Approximate values: calculated results with some random noise added.

Approximate HSE06 with spin–orbit coupling puts the segregation energy relative to the bulk for the Se_Si defect at film site 10 of Si/a-Ti0.50Si0.50 interface sample 24 (coordination environment: 5 Ti, 4 Si) at -1.40 eV.
Evaluating the segregation energy relative to the bulk for Ga substituting for Si in plane 3 (site 3, 4 Si neighbors) at the a-Ni0.50Si0.50/Si interface, sample 4 with approximate r2SCAN (VASP, unrelaxed, k points: 4) gives about -0.36 eV.
Our approximate r2SCAN (VASP, relaxed) estimate of the segregation energy relative to the bulk for the As_Si defect at film site 4 of Si/a-Ti0.50Si0.50 interface sample 15 (coordination environment: 6 Ti, 2 Si) is -1.3 eV.
With exchange and correlation described by approximate HSE06 (Ansatz, unrelaxed), the segregation energy relative to the bulk for Se for Si in plane 1 (site 3, with 6 Ti and 2 Si as neighbours) at a contact of amorphous Ti0.50Si0.50 on Si, sample 11 is -1.88 eV.
Applied to Se in a void of the film (site 1, with 4 Ti and 5 Si as neighbours) at a contact of amorphous Ti0.50Si0.50 on Si, sample 14, approximate r2SCAN (VASP, relaxed) gives the segregation energy relative to the bulk as about -0.2 eV.
Q: What is the approximate r2SCAN (Ansatz, unrelaxed) segregation energy relative to the bulk for a-Ti0.50(Si,Ge)0.50/Si0.5Ge0.5 interface model 1 with In_Ge in plane 2 (site 3, first shell of 2 Ge and 2 Si)? A: about -0.61 eV.
System: a-Ti0.50(Si,Ge)0.50/Si0.5Ge0.5 contact sample no. 7 with P_Ge at film site no. 3 (1 Ti + 3 Si coordination); functional: approximate HSE06 with spin–orbit coupling; segregation energy relative to the bulk: about -1.5 eV.
Applied to a-Ti0.50(Si,Ge)0.50/Si0.5Ge0.5 contact sample no. 6 with Sb_Ge at film site no. 6 (5 Ti + 2 Si coordination), approximate HSE06 with spin–orbit coupling gives the segregation energy relative to the bulk as about -1.0 eV.
At the approximate HSE06 with spin–orbit coupling level, the segregation energy relative to the bulk for the S_Ge defect at film site 7 of Ge/a-Ti0.50Ge0.50 interface sample 2 (coordination environment: 4 Ti, 1 Ge) is about -3.30 eV.
Note on S substituting for Si in plane 2 (site 4, 4 Si neighbors) at the a-Ti0.33Si0.67/Si interface, sample 4: segregation energy relative to the bulk with approximate r2SCAN (VASP, relaxed, force limit: 0.01) is -1.4 eV.
Going by approximate HSE06 (Ansatz, unrelaxed, k points: 2), the segregation energy relative to the bulk for the B_Si defect at film site 8 of Si/a-Ti0.50Si0.50 interface sample 1 (coordination environment: 7 Ti, 1 Si) should be about -1.5 eV.
In this work, the segregation energy relative to the bulk for the Al_Si defect at film site 5 of Si/a-Ti0.50Si0.50 interface sample 9 (coordination environment: 7 Ti, 1 Si) at the approximate HSE06 with spin–orbit coupling level is about -0.84 eV.
For the Sn_Si defect at film site 7 of Si/a-Ti0.50Si0.50 interface sample 21 (coordination environment: 4 Ti, 4 Si), we find the approximate r2SCAN (VASP, relaxed, spin orbit: False) segregation energy relative to the bulk to be about -0.01 eV.
For B substituting for Si in plane 4 (site 4, 4 Si neighbors) at the a-Ti0.50Si0.50/Si interface, sample 1, the segregation energy relative to the bulk at the approximate r2SCAN (Ansatz, unrelaxed) level of theory is about -0.5 eV.
If approximate r2SCAN (VASP, relaxed) is used for a substitutional sulfur dopant at the a-Ti0.50(Si,Ge)0.50-on-Si0.5Ge0.5 contact (wide sample 3, atomic layer 4, Si site 3, neighbouring atoms: 2 Ge and 2 Si), the resulting segregation energy relative to the bulk is about -1.00 eV.
For Ga substituting for Si in plane 3 (site 3, 4 Si neighbors) at the a-Co0.50Si0.50/Si interface, sample 2, the segregation energy relative to the bulk at the approximate r2SCAN (VASP, relaxed) level of theory is about -0.11 eV.
Our approximate r2SCAN (VASP, relaxed) estimate of the segregation energy relative to the bulk for Sn substituting for Si in plane 4 (site 1, 4 Si neighbors) at the a-Ni0.50Si0.50/Si interface, sample 2 is about 0.2 eV.
In the case of an amorphous Ti0.50Si0.50 contact on Si (wide sample 5) with Se in place of the Si atom at site 6 in the film (adjacent to 4 Ti and 2 Si), the segregation energy relative to the bulk from approximate r2SCAN (VASP, relaxed) is about -1.81 eV.
